Estimated by a model fitted to DFT

[estimated HSE06] HfO2 (hafnium oxide) (P2_1/c), interstitial Pd (Pd_i) diffusion, monoclinic, q = 0: migration barrier = 2.3 eV
[ML-estimated HSE06] LiTaO3 (lithium tantalate) (R3c), interstitial Br (Br_i) diffusion, rhombohedral, q = +1: migration barrier = 1.06 eV
[ML-predicted HSE06] SiC (P63mc), I migration by the vacancy mechanism, 4H, on C's site, paired with a vacancy of C, charge -1: migration barrier = 4.39 eV
[surrogate r2SCAN] HfZrO4 (HZO) (Pc), interstitial Ta (Ta_i) diffusion, ordered ferroelectric, q = +3: migration barrier = 2.34 eV
[surrogate HSE06] In2O3 (indium oxide) (Ia-3), interstitial Te (Te_i) diffusion, bixbyite, q = +6: migration barrier = 2.15 eV
[ML-predicted HSE06] SiO2 (silica) (P3_221), interstitial Cu (Cu_i) diffusion, α-quartz, q = 0: migration barrier = 0.15 eV
[ML-HSE06] SnO (tin monoxide) (P4/nmm), interstitial Ge (Ge_i) diffusion, tetragonal, q = +2: migration barrier = 0.89 eV
[ML-r2SCAN] InP (indium phosphide) (F-43m), In-vacancy-assisted migration of In-site Nb, zinc-blende, q = -1: migration barrier = 1.79 eV
[ML-estimated HSE06] SnO2 (tin dioxide) (P4_2/mnm), interstitial K (K_i) diffusion, rutile, q = +1: migration barrier = 0.28 eV
[estimated r2SCAN] GaP (gallium phosphide) (F-43m), Ga-vacancy-assisted migration of Ga-site Be, zinc-blende, q = -4: migration barrier = 2.08 eV
[estimated r2SCAN] TiO2 (titanium dioxide) (I4_1/amd), O-vacancy-assisted migration of O-site Ga, anatase, q = +1: migration barrier = 2.39 eV
[ML-HSE06] Ga2O3 (C2/m), vanadium migration by the interstitial mechanism, β-phase, charge +1: migration barrier = 0.7 eV
[estimated r2SCAN] Sc2O3 (scandium oxide) (Ia-3), O-vacancy-assisted migration of O-site S, bixbyite, q = +2: migration barrier = 1.83 eV
[estimated HSE06] BAs (F-43m), Ta migration by the vacancy mechanism, zinc-blende, on B's site, paired with a vacancy of B, charge -1: migration barrier = 3.93 eV
[surrogate HSE06] BeO (beryllium oxide) (P6_3mc), Be-vacancy-assisted migration of Be-site Fe, wurtzite, q = -3: migration barrier = 2.07 eV
[ML-estimated r2SCAN] Si (silicon) (Fd-3m), Si-vacancy-assisted migration of Si-site C, diamond-cubic, q = 0: migration barrier = 2.65 eV
[ML-r2SCAN] Al2O3 (C2/m), W migration by the interstitial mechanism, θ-phase, charge +1: migration barrier = 0.87 eV
[surrogate HSE06] Si2N2O (Cmc21), Sn migration by the interstitial mechanism, orthorhombic, charge 0: migration barrier = 0.79 eV
[estimated r2SCAN] CaF2 (Fm-3m), Sn migration by the interstitial mechanism, fluorite-type, charge +2: migration barrier = 1.85 eV
[surrogate HSE06] C (carbon) (Fd-3m), interstitial Mn (Mn_i) diffusion, diamond-cubic, q = +2: migration barrier = 2.01 eV
[estimated r2SCAN] Ta (tantalum) (Im-3m), Ta-vacancy-assisted migration of Ta-site Y, bcc: migration barrier = 1.05 eV
[ML-estimated r2SCAN] AlAs (aluminum arsenide) (F-43m), interstitial Mo (Mo_i) diffusion, zinc-blende, q = 0: migration barrier = 1.51 eV
[ML-r2SCAN] Si3N4 (silicon nitride) (P6_3/m), interstitial Sb (Sb_i) diffusion, β-phase, q = +3: migration barrier = 0.34 eV
[estimated HSE06] Y3Al5O12 (YAG) (Ia-3d), interstitial Cr (Cr_i) diffusion, garnet, q = +2: migration barrier = 0.9 eV
[ML-estimated r2SCAN] La2O3 (lanthanum oxide) (P-3m1), interstitial Be (Be_i) diffusion, hexagonal, q = 0: migration barrier = 1.17 eV
[ML-predicted r2SCAN] Ge (Fd-3m), Ru migration by the interstitial mechanism, diamond-cubic, charge +2: migration barrier = 0.85 eV
[ML-estimated r2SCAN] ZnSe (zinc selenide) (F-43m), Se-vacancy-assisted migration of Se-site F, zinc-blende, q = +3: migration barrier = 1.46 eV
[ML-r2SCAN] WS2 (tungsten disulfide) (P6_3/mmc), interstitial Li (Li_i) diffusion, bulk 2H, q = +1: migration barrier = 0.63 eV
[ML-estimated r2SCAN] ZnTe (zinc telluride) (F-43m), Te-vacancy-assisted migration of Te-site Si, zinc-blende, q = +2: migration barrier = 1.39 eV
[surrogate r2SCAN] ZnS (zinc sulfide) (F-43m), Zn-vacancy-assisted migration of Zn-site Zr, zinc-blende, q = -2: migration barrier = 1.73 eV
[estimated r2SCAN] GaAs (gallium arsenide) (F-43m), As-vacancy-assisted migration of As-site C, zinc-blende, q = +2: migration barrier = 2.35 eV
[ML-predicted HSE06] MoS2 (molybdenum disulfide) (P6_3/mmc), interstitial Ta (Ta_i) diffusion, bulk 2H, q = +1: migration barrier = 1.49 eV